compound & symmetry & system & functional & electron work function [eV] \\
\hline
Sr6YMg2In2N4 & P1 & (1-10) surface & ML-DFT (r2SCAN) & 2.68 \\
Tb2Sc10SiS9(001) slab & I4_1/amd & - & ML-r2SCAN+rVV10 & 2.80 \\
RbMo6CSe7S2(10-10) slab & P31m & - & ML-DFT (r2SCAN) & 4.44 \\
Fe7Cu8Ir16Au & Fm-3m & (100) surface & ML-DFT (r2SCAN) & 4.80 \\